ML-r2SCAN predicts that RbSi2(AsO4)3 (R-3c, #167) has a hole mass of 2.93 m_e.

ML-r2SCAN+U+rVV10 predicts that TlNiInCl6 (P-1, #2) has a hole mass of 3.06 m_e.

ML-r2SCAN+rVV10 predicts that ScSbTe3 (R3m, #160) has a hole mass of 0.46 m_e.

ML-r2SCAN+rVV10 gives Ba2AuP3 (P21/c, #14) a hole mass of 0.60 m_e.

ML-r2SCAN gives K6Li4Ba5Mg5H30 (R-3m, #166) a hole mass of 1.31 m_e.

ML-r2SCAN predicts that KBa3Sn2TaO10 (P4/mmm) has a hole mass of 2.10 m_e.

ML-r2SCAN+rVV10 gives Rb3Y2AcS6 (P21/m, #11) a hole mass of 1.24 m_e.

ML-r2SCAN+rVV10 gives Se20H19BrN2O (P1) a hole mass of 5.8 m_e.

ML-r2SCAN gives MgSi8C8 (P-6m2, #187) a hole mass of 0.90 m_e.

ML-r2SCAN+rVV10 predicts that Rb2BiNpS4 (P2/m, #10) has a hole mass of 6.7 m_e.

ML-r2SCAN+U gives NaIn(SeO3)2 (Pnma, #62) a hole mass of 3.4 m_e.

ML-r2SCAN+rVV10 gives Mg2Zn3TeS4 (I-4m2, #119) a hole mass of 0.75 m_e.

ML-r2SCAN gives CaBi2SiO6 (P1) a hole mass of 2.92 m_e.

ML-r2SCAN+U predicts that K3MnO4 (I-42m, #121) has a hole mass of 7.4 m_e.

ML-r2SCAN predicts that Ra3Al2SnO8 (P-3m1) has a hole mass of 4.7 m_e.

ML-r2SCAN+rVV10 predicts that Rb6MgZn2TeSe4S4 (C2/m) has a hole mass of 2.27 m_e.

ML-r2SCAN predicts that NpO(TeO4) (C2/c, #15) has a hole mass of 13.7 m_e.

ML-r2SCAN+rVV10 predicts that RbGa2AlF8 (Cmme, #67) has a hole mass of 3.3 m_e.

ML-r2SCAN predicts that Tl3ZnCd2F9 (P-3m1) has a hole mass of 2.09 m_e.

ML-r2SCAN, averaged at 300 K, over all directions predicts that NaTiO(PO4) (P21/c, #14) has a mean hole mass of 4.6 mₑ.

ML-r2SCAN gives Cs2TbNdGe4O12 (C2/c, #15) a hole mass of 8.9 m_e.

ML-r2SCAN gives Rb2BaMo2O8 (R-3m, #166) a hole mass of 5.8 m_e.

ML-r2SCAN gives ordered Si0.75Ge0.25C (F-43m, #216) a hole mass of 0.67 m_e.

ML-r2SCAN predicts that NaLaC4O8 (Cmcm) has a hole mass of 3.6 m_e.